Formula; Symmetry; System; Functional; Remark; Result
orthorhombic SmOBr; Pnma; (100) face; ML-r2SCAN; 4f levels left out; valence band maximum below the vacuum level 7.2 eV
orthorhombic BaTiO3(010) with a trigonal La2O2S(01-11) overlayer; -; -; ML-r2SCAN+rVV10 with HSE06 band edges; -; E_v(film) - E_v(substrate) 1.2 eV
AcOF; P4/nmm; Ac vacancy; ML-r2SCAN with HSE06 band edges; further charges may be stable; E(1+/0) - E_VBM 1.2 eV
Se0.89As0.07P0.04 glass; -; -; ML-r2SCAN+rVV10; a learned potential made the glass; density 4.2 g/cm³
amorphous Ta73Si14Ti13 oxide; -; -; ML-r2SCAN+rVV10; a learned potential made the glass; formation energy relative to the pure elements -3.0 eV/atom
tetragonal In; I4/mmm; dilute P dopant; ML-r2SCAN; -; solution energy relative to the elemental solute 0.9 eV
orthorhombic CsLaSiO4; P212121; -; ML-DD-RSH-CAM with spin-orbit coupling; -; predicted band gap 8.2 eV
orthorhombic PrCoMg; Pnma; (001) face; ML-r2SCAN; -; electron work function 2.9 eV
amorphous Zr14S69Ta17; -; -; ML-r2SCAN; a learned potential made the glass; static dielectric constant 16
ZrAg/Ga2AsSb(001); -; -; ML-r2SCAN; -; γ_int -0.7 J/m²
Zn0.49Ge0.36Se0.11Sb0.04 glass; -; -; ML-r2SCAN+rVV10; a learned potential made the glass; density 5.6 g/cm³
tetragonal GaVO4; I41/a; silicon-for-gallium substitution (Si_Ga), growth conditions giving the lowest defect formation energy; ML-r2SCAN with HSE06 band edges; further charges may be stable; formation energy (E_F = E_g/2) 0.2 eV